These calculated values have been blurred a little, so none is exact

compound  symmetry  system  method  remark  result
alpha-Al2O3  R-3c  vacancy of Al next to a vacancy of O  approximate HSE06  -  -1/-2 level, VBM-referenced 5.71 eV
4H-SiC  P63mc  vanadium (V, which isn't a vacancy) on Si's site next to interstitial C  approximate HSE06  at or just beyond a band edge in HSE06  double acceptor level (-1/-2) below E_c -0.51 eV
monoclinic HfO2  P21/c  Ti on Hf's site  approximate HSE06  -  -1/-2 ionization level above the VBM 5.7 eV
silicon  -  Sn_Si substitution next to interstitial Cr  approximate HSE06  -  binding energy at E_F = the conduction band's bottom -0.22 eV
monoclinic ZrO2  -  1NN complex of F on the O sublattice with substitutional La on the Zr site  approximate HSE06  -  +1/0 ionization level above the VBM 0.23 eV
HfZrO4  Pc  nearest-neighbor pair of the O vacancy and Y replacing a Zr atom, an ordered alloy  approximate HSE06  -  binding energy (positive if they attract) (Y_Zr(-1) + v_O(0) → Y_Zr–v_O(-1)) -0.49 eV
zinc-blende GaAs  -  Sn on Ga's site next to Sn on Ga's site  approximate HSE06  -  complex binding energy with E_F at the valence band's top -0.29 eV
wurtzite AlN  -  Si_Al-V_Al pair  approximate HSE06  v_Al can rearrange into a lower defect  binding energy (positive if they attract) (between neutral defects) 4.53 eV
wurtzite GaN  P63mc  C_N-In_Ga pair  approximate HSE06  the host may rearrange around C_N(+3)  energy released by the reaction C_N(+3) + In_Ga(0) → C_N–In_Ga(+3) 0.87 eV
InGaZnO4  P2/m  Sn_Ga-V_Ga complex, an ordered alloy  approximate HSE06  the host may rearrange around Sn_Ga–v_Ga(+1)  +1/-2 charge-state transition energy above the VBM 1.22 eV
CaF2  Fm-3m  mobile interstitial Cu in charge state +1, fluorite-type  approximate HSE06  -  migration barrier (in all three dimensions) 1.45 eV
HfSiO4  I41/amd  F_O bound to a nearest-neighbour O vacancy with charge +1, zircon-type  approximate r2SCAN  -  kinetic barrier to long-range diffusion (in all three dimensions) 4.5 eV
zinc-blende SiGe  F-43m  one P atom in place of a host Si atom as a nearest neighbour of the Ge monovacancy, an ordered alloy  approximate HSE06  P_Si–v_Ge(0) can rearrange into a lower defect; P_Si(+1) can rearrange into a lower defect; v_Ge(0) can rearrange into a lower defect  E_B (neutral) 1.64 eV
zinc-blende InP  -  Be on In's site next to Be on In's site  approximate HSE06  -  binding energy of the pair in charge state -2 -0.38 eV
α-quartz SiO2  -  C_O-Zr_Si pair  approximate HSE06  C_O–Zr_Si(-1) has rearranged away from the named sites  0/-1 level, VBM-referenced 3.99 eV
beta-Ga2O3  -  Cl on O's site next to interstitial H  approximate HSE06  -  energy of the +2/0 transition above the valence band top 4.35 eV